Estimates, from a fitted model

Columns: ML-estimated Young modulus [gigapascals]; ML-estimated thermal conductivity [W/(m K)]; ML-estimated volume per atom [Å³]
Hf0.6Ti0.4, 120 19 21
S0.1K0.9, 3.7 52 64
Ni0.05Co0.95, 210 90 11.1
CdNi0.15Pd0.85, 110 120 16.5
CaEu2CdGa4O11, 160 3.8 12.1
EuCuPt, 90 26 20
ZnTiCu2Ge2 (F-43m), 170 11 14.6
Ti0.32Zr0.68B2, 535 100 9.7
Pb0.95Sn0.05S, 72 1.6 26
Ba0.42Ni4Sb8.53Sn3.47, 110 16 23
Ti2AlC0.71N0.29 (P63/mmc), 280 30 13.6
NbGeMo, 290 11 15.8
H6WN4, 32 3.6 9.7
TbV2, 58 9 19.2
DyHS2O8, 66 2.3 12.0
V0.7Ta0.3, 120 14 15.1
Ti3Si0.92Ge0.08C2, 340 37 12.0
V0.2Ti0.8, 90 14 16.8
Y0.7Tb0.3NbO4 (C2/c), 160 2.7 12.4
Gd2CdGe2, 120 10 23
Ti3Si0.93Ge0.07C2 (P63/mmc), 340 37 12.0
Zr2AlBr, 110 11 21
Nb0.9Zr0.1C0.87, 440 32 11.7
La0.2Tb2.8TaO7, 200 1.1 13.6